amorphous SiO2/HfO2 with an oxide layer of 50% La and 50% P by ML-r2SCAN meta-GGA (remark: a learned potential made the glass; this method failed a lab check; the HfO2 is largely crystalline) → threshold shift -0.490 V
Sr2CoZrO6 (Fm-3m) by ML-r²SCAN+U and HSE06 → electronic permittivity 5.46
amorphous SiO2/HfO2 with an oxide layer of 75% Lu and 25% Gd by ML-r2SCAN meta-GGA (remark: a learned potential made the glass; this method failed a lab check; the HfO2 is largely crystalline) → threshold shift -0.292 V
single-layer PdS2 on a Mg(0001) electrode by ML-r²SCAN+rVV10 with HSE06 band edges (remark: this method failed a lab check) → electron barrier 0.75 eV
LiMn4Ag3 (Pmm2) by ML-r²SCAN+rVV10 → formation energy 0.04 eV/atom
KBeP (P-6m2) by ML-r2SCAN meta-GGA → mean electron effective mass 0.67 m_e
Sn(100) on a CaO(001) (rock salt type) substrate by ML-r²SCAN+rVV10 with HSE06 band edges → electron barrier 2.56 eV
Mn3Zn2HgSe3O3 (P1) by ML-r2SCAN meta-GGA → static dielectric constant 12.6
Ga0.06Ge0.19Si0.13Se0.62 glass by an ML model of a learned potential → density 3.92 g/cm³
P21/c La2SiO5(100) on P4mm BaTiO3(110) by ML-r²SCAN+rVV10 (remark: this method failed a lab check) → work of separation 1.17 J/m²
MgGa2SiN4 (I-42m), Sc_Mg defect by ML-HSE06 hybrid DFT (remark: further charges may be stable) → transition level above valence band (+1/0) 4.04 eV
amorphous Sc67Si33 oxide by ML-r2SCAN meta-GGA (remark: a learned potential made the glass) → formation energy -3.39 eV/atom